Surrogate-model predictions for possibly hypothetical materials (not first-principles results)

When the (001) surface plane of Mg3V2O8 (magnesium orthovanadate) (Cmce) is calculated with ML-r2SCAN, the specific surface energy is 1.1 J m-2.
When Mo3O36Sc17W (P1) is calculated with ML-HSE06, the estimated band gap Eg is 1.4 eV.
When the (10-1) surface plane of Hf4Mn3Ni (P2/m) is calculated with ML-r2SCAN, the specific surface energy is 1.9 J m-2.
When Hg3MnSe4 (Amm2) is calculated with ML-r2SCAN+rVV10, the electron band mass is 0.07 m_0.
We ran ML-r2SCAN on crystalline Mo3LaSb4 on amorphous ZrO2 with 7 O/nm² between them (remark: a learned potential made the glass; this method failed a lab check) and found that its eWF is 4.3 eV.
We ran ML-r2SCAN+rVV10 with HSE06 band edges on Pmc21 AlGaN2(010) [wurtzite (10-10)] on Pmn21 Cu2ZnSiS4(110), fit 2 and found that its VBO (AlGaN2 − Cu2ZnSiS4) is -1.4 eV.
When As3O13Sr5 (Pmm2) is calculated with ML-r2SCAN+rVV10, the estimated band gap Eg is 2.4 eV.
When ordered Ga0.125Al0.875P (P-1) is calculated with ML-r2SCAN+rVV10, the estimated band gap Eg is 2.0 eV.
We ran ML-r2SCAN+rVV10 on Br3CuFRb2 (Amm2) and found that its estimated band gap Eg is 0.9 eV.
When the amorphous La0.9Sc0.1As1.5/WS2 monolayer interface is calculated with ML-r2SCAN with hybrid band edges (remark: a learned potential made the glass; this method failed a lab check), the conduction-edge offset (La0.9Sc0.1As1.5 relative to WS2) is 1.7 eV.
When Nb6Te8Tl (P-3) is calculated with ML-r2SCAN, the modulus of rigidity (G) is 46 GPa.
When a lithium interstitial (Li_i) in IrF3 (iridium(III) fluoride) (R-3c) is calculated with ML-HSE06 (remark: further charges may be stable), the (+1/0) donor level above the valence band is 2.3 eV.
When amorphous ZrO2 covered by Pt3Ru, with 7 O/nm² at the interface is calculated with ML-r2SCAN (remark: a learned potential made the glass), the unrelaxed work of separation is 2.1 J m-2.
We ran ML-r2SCAN+rVV10 on the (0001) surface plane of Ba3Bi3Ca2 (P6_3/mcm) and found that its specific surface energy is 0.5 J m-2.
We ran an ML model of the study of a defect (r2SCAN, against HSE06's band edges) on a hydrogen interstitial (H_i) in ordered Sn0.25Ge0.5Si0.25 (I-42d) (remark: further charges may be stable) and found that its E_f(defect) at EF = (EV + EC)/2 for the most favorable chemical potentials is 1.9 eV.
When Fe0.61Ni0.24B0.09P0.06 metallic glass is calculated with ML-r2SCAN (remark: a learned potential made the glass; the modulus is about 15% above a fully relaxed glass's), the elastic modulus (E) is 143 GPa.
We ran ML-r2SCAN on Sc2FeRh4AlO2 (P4/mbm) and found that its modulus of rigidity (G) is 92 GPa.
When the (111) surface plane of Na2RbSi17 (Fd-3m) is calculated with ML-r2SCAN, the specific surface energy is 0.8 J m-2.
We ran ML-r2SCAN+rVV10 on H10C13N6Cl (P4/mbm) and found that its electron band mass is 6 m_0.
We ran ML-r2SCAN+rVV10 on the (121) surface plane of Cu2PbS2Te (Imm2) and found that its specific surface energy is 0.4 J m-2.
When AuCa2N (P6_3/mmc) is calculated with ML-r2SCAN, the estimated band gap Eg is 0.5 eV.
When a dilute solid solution of aluminum in Ni (nickel) (I-43m) is calculated with ML-r2SCAN, the solution energy relative to the elemental solute is -1.5 eV.
We ran ML-PBEsol + SOC on La2TaTi (Amm2) and found that its room-temperature resistivity is 141 μΩ-cm.
We ran ML-r2SCAN on TiPoO4 (P21) and found that its mh is 2.2 m_0.
We ran ML-r2SCAN+rVV10 on Ti2PTe2 in bilayer form (remark: this method failed a lab check) and found that its work of adhesion is 0.37 J m-2.
When a dilute solid solution of palladium in Ir (iridium) (Fm-3m) is calculated with ML-r2SCAN, the solution energy relative to the elemental solute is 0.6 eV.
We ran ML-r2SCAN on Ca10O24OsP6 (P-3) (temp. 300 K) and found that its lattice thermal conductivity κ_pure of isotopically pure material is 1.2 W/(m·K).
When a-Si0.6Sc0.4O1.8 is calculated with ML-r2SCAN (remark: a learned potential made the glass), the energy of formation per atom is -3.2 eV per atom.
We ran ML-r2SCAN on Ba2PdSr6 (Fm-3m) and found that its estimated band gap Eg is 0.0 eV.
We ran ML-r2SCAN on the (210) surface of Tm2Au (Pnma) and found that its specific surface energy is 1.3 J m-2.
We ran ML-r2SCAN+rVV10 on B2O12Pb6W (Cmcm) and found that its mh is 1.6 m_0.
When Ca5Sb3 on CdS(10-10) is calculated with ML-r2SCAN, the areal energy density of the interface is -1.5 J m-2.